Read every value below as a machine-learned estimate of what the stated method would give, not as a calculation or measurement. Some random noise has been added.

For reference, the surrogate r2SCAN+rVV10 relaxed interfacial work of separation for iridium oxide (101) (rutile structure) covered first with 0.42 ML of O and then with gold(001) (remark: this method has passed no lab check, and failed one on pairs that react) is about 1.51 J/m2.
Result for cobalt monosilicide (001) (FeSi structure) covered first with Mg at an areal density of 9.4 nm^-2 and then with hafnium(0001) (remark: not checked against measurements), surrogate r²SCAN level, interfacial work of separation (both surfaces relaxed, impurity retained by the one that binds it more strongly): 2.0 J/m2.
In this work, the relaxed separation work for TiO2-terminated barium titanate (001) (cubic perovskite structure) coated with niobium(110), with N impurities at 1.3e15 cm⁻² at the boundary (remark: not checked against measurements) at the surrogate r²SCAN level is about 0.8 J/m2.
Entry for a complex of Au in an interstitial position and Hf substituting for Si (Au_i–Hf_Si) in alpha-quartz SiO2 (P3221): surrogate HSE binding energy for neutral pair from neutral constituents (> 0 is attractive) = about 0.5 eV.
We report the surrogate HSE interstitial binding energy (relative to the existing neutral cluster and a distant neutral interstitial, positive if bound) for a dopant-vacancy complex of composition P4V in germanium with a single Nb interstitial attached as 2.74 eV.
We consider S on O's site next to interstitial C in rutile GeO2 (P42/mnm), for which the surrogate HSE binding energy (positive if they attract) (between neutral defects) is 0.68 eV.
